Machine-learning estimates

amorphous Te-Sc-Mg-O (cation ratio Te:Sc:Mg = 61:28:11); an ML model of a learned potential; ρ 4.38 g/cm³
amorphous As39Ge4S50Se7; an ML model of a learned potential; ρ 3.17 g/cm³